Estimates for ideal, clean interfaces

{"formula": "terbium monotelluride (100) (Fm-3m)/potassium chloride (100) (Fm-3m) interface", "xc": "estimated r2SCAN+rVV10", "remark": "this method failed a lab check: work of separation", "work of separation [J/m²]": 0.45}
{"formula": "palladium diarsenide (100) (Pa-3)/indium phosphide (100) (F-43m) interface", "xc": "estimated r2SCAN+rVV10", "remark": "this method failed a lab check: work of separation", "work of separation [J/m²]": 1.5}
{"formula": "ScPd3 (110) (Pm-3m)/diplatinum silicide (112) (I4/mmm) interface", "xc": "estimated r2SCAN+rVV10", "work of separation [J/m²]": 3.75}
{"formula": "Ca(001) on YOF(0001) (rhombohedral oxyfluoride structure)", "xc": "estimated r2SCAN+rVV10", "remark": "this method failed a lab check: a work of adhesion's change between two substrates", "work of separation [J/m²]": 0.63}
{"formula": "ScPt (110) (Pm-3m)/ScAuSn (110) (F-43m) interface", "xc": "estimated r2SCAN+rVV10", "remark": "this method failed a lab check: work of separation", "work of separation [J/m²]": 2.65}
{"formula": "Cmcm YSi(010) on Pbcn W2C(101)", "xc": "estimated r2SCAN+rVV10", "work of separation [J/m²]": 2.65}
{"formula": "Im-3m W(110) on Pm-3m LaCd(110)", "xc": "estimated r2SCAN+rVV10", "work of separation [J/m²]": 3}
{"formula": "P3121 GeO2(10-10) on R3m KBrO3(11-20)", "xc": "estimated r2SCAN+rVV10", "work of separation [J/m²]": 1.11}
{"formula": "F-43m AlP(110) on Pnma CaZrO3(010)", "xc": "estimated r2SCAN+rVV10", "work of separation [J/m²]": 1.63}
{"formula": "molybdenum (110) (Im-3m)/YAg (110) (Pm-3m) interface", "xc": "estimated r2SCAN+rVV10", "work of separation [J/m²]": 3.18}
{"formula": "dizirconium silicide (001) (I4/mcm)/Co2AlSi2 (0001) (P-3m1) interface", "xc": "estimated r2SCAN+rVV10", "work of separation [J/m²]": 4.09}
{"formula": "palladium monosilicide (101) (Pnma)/silver gallium selenide (101) (I-42d) interface", "xc": "estimated r2SCAN+rVV10", "remark": "this method failed a lab check: work of separation", "work of separation [J/m²]": 1.13}
{"formula": "Cmcm YGe(001) on R-3m RbLuSe2(0001)", "xc": "estimated r2SCAN+rVV10", "remark": "this method failed a lab check: work of separation", "work of separation [J/m²]": 0.2}
{"formula": "tungsten diboride (0001) (P6_3/mmc)/Ba3Nb2O8 (0001) (R-3m) interface", "xc": "estimated r2SCAN+rVV10", "remark": "this method failed a lab check: work of separation", "work of separation [J/m²]": 0.49}
{"formula": "cobalt monosilicide (100) (P2_13)/Mo3Al2C (100) (P4_132) interface", "xc": "estimated r2SCAN+rVV10", "work of separation [J/m²]": 3.72}
{"formula": "zirconium monosilicide (010) (Cmcm)/Ti2GaC (0001) (P6_3/mmc) interface", "xc": "estimated r2SCAN+rVV10", "work of separation [J/m²]": 4.42}